Machine-learning estimates for real and hypothetical materials (not calculations):

1. Ge14H16Sb2O8Cd in P-1: ML-r2SCAN+rVV10 13 component of the elastic stiffness tensor in Voigt notation 8 GPa
2. Sr3Sb4 in Fdd2, #43: ML-r2SCAN+rVV10 13 component of the elastic stiffness tensor in Voigt notation 19 GPa
3. Pd3CoSc4 in P4/mmm, #123: ML-r2SCAN 13 component of the elastic stiffness tensor in Voigt notation 86 GPa
4. Gd4Ga2TeWO16 in P3m1, #156: ML-r2SCAN+U 13 component of the elastic stiffness tensor in Voigt notation 104 GPa